1. V4Sc2As4O19 in P1: ML-r2SCAN electronic permittivity 4.29
2. SrAu2CaO8 in R3: ML-HSE06 electronic permittivity 4.35
3. WNiCaMgO6 in Pc: ML-HSE06 electronic permittivity 4.26
4. PtC4O4 in Ibam: ML-r²SCAN and r²SCAN+rVV10 electronic permittivity 3.48
5. Cs3As2Cl9 in Pnma: ML-r2SCAN electronic permittivity 3.54
6. NbMn2N3 in Cmc2_1: ML-r2SCAN electronic permittivity by r2SCAN 8.7
7. Ir3Fe3Zn2Al6O20 in C2/c: ML-HSE06 electronic permittivity 4.42
8. Ga2Mg3Se6 in C2: ML-r2SCAN electronic permittivity by r2SCAN 5.20